Zn$_{2}$MnBa$_{8}$ (No. 12) | ML-r²SCAN | plasma energy 1.27 eV
Pd$_{2}$Mg (No. 194) | ML-PBEsol | enthalpy of formation -0.47 eV per atom
monolayer TiS3 on Cd(0001) | ML-r²SCAN+rVV10 | unrelaxed work of adhesion 0.56 J/m^2
Be2PbGeAs4 (I-4) | ML-r²SCAN, quasi-harmonic to first order | mean linear thermal expansion coefficient at 300 K from r2SCAN 6.8 ppm/K
ZnNd$_{2}$RaS$_{5}$ (No. 140) | ML-HSE06 (remark: 4f levels left out) | estimated band gap E$_{g}$ 2.21 eV
Ti3Pt2Pd3 (Immm) | ML-r²SCAN | enthalpy of formation -0.74 eV per atom
BaCu2GeS4 (P3221), P on S's site, in the growth that favours it most | ML-r²SCAN with HSE06 band edges (remark: further charges may be stable) | E$_{form}$ (E$_{F}$ at midgap) 1.07 eV
bilayer ZrVS4 | ML-r²SCAN+rVV10 (remark: this method failed a lab check) | separation energy per unit area 0.318 J/m^2
P63/mmc Hf(10-11) on P-3m1 Ta2C(01-11) | ML-r²SCAN+rVV10 (remark: this method failed a lab check) | work of separation per unit area 4.39 J/m^2
Ga$_{2}$Te$_{2}$Se (No. 9) | ML-r²SCAN+rVV10 | effective hole mass 0.66 m_0
La$_{2}$Sc$_{4}$Ni$_{6}$Ge$_{3}$Pd$_{4}$ (No. 6) | ML-r²SCAN | estimated band gap E$_{g}$ 0.00 eV
Zn$_{x}$Mg$_{1-x}$Se (x = 0.9375)/Al$_{0.5}$Ga$_{0.5}$As$_{0.75}$Sb$_{0.25}$ interface (substrate: GaAs(001)) | ML-HSE06 + SOC (remark: this method failed a lab check) | valence-band offset (Zn$_{0.9375}$Mg$_{0.0625}$Se minus Al$_{0.5}$Ga$_{0.5}$As$_{0.75}$Sb$_{0.25}$) -1.19 eV
AuAgCo$_{8}$Fe$_{6}$Li$_{2}$ (No. 225) | ML-r²SCAN | estimated band gap E$_{g}$ 0.00 eV
amorphous SiO2/HfO2 with an oxide layer of Zr, at 10.9×10¹⁴ cations/cm² | ML-r²SCAN (remark: a learned potential made the glass; this method failed a lab check; the HfO2 is largely crystalline) | change in threshold voltage -0.091 V
MoYC$_{2}$ (No. 59), (001)-oriented surface | ML-r²SCAN | adsorption energy E$_{ads}$ of F at the r2SCAN level -2.63 eV
CaNaAs (No. 129) | ML-r²SCAN and HSE06 | high-frequency relative permittivity 6.38
Cu$_{2}$SnTe$_{3}$(010) [Imm2]/GaN(100) [F-43m] stack | ML-r²SCAN+rVV10 (remark: this method failed a lab check) | work of separation per unit area 2.03 J/m^2
Na3CrF6 (R-3) | ML-r²SCAN | enthalpy of formation -3.09 eV per atom
Gd$_{4}$Sr$_{3}$O$_{9}$ (No. 146) | ML-r²SCAN+rVV10, averaged at 300 K | average effective mass of holes 5.1 m_0
amorphous MgTiSe$_{3}$/Si stack | ML-r²SCAN with hybrid band edges (remark: a learned potential made the glass; this method failed a lab check) | electron tunneling barrier 0.66 eV
Zr$_{0.49}$Ni$_{0.38}$Ga$_{0.13}$ metallic glass | ML-r²SCAN (remark: a learned potential made the glass) | formation energy -0.35 eV per atom
InGa$_{3}$P$_{4}$ (No. 215) | ML-r²SCAN (remark: without LO-TO splitting) | highest Γ-point phonon frequency 368 cm^-1
SrB$_{4}$O$_{8}$H$_{2}$ (No. 4), (100)-oriented surface | ML-r²SCAN | ionization energy 6.84 eV
a-Ti$_{0.41}$Zr$_{0.39}$Bi$_{0.2}$O$_{x}$ | ML-r²SCAN+rVV10 (remark: a learned potential made the glass) | formation energy -3.13 eV per atom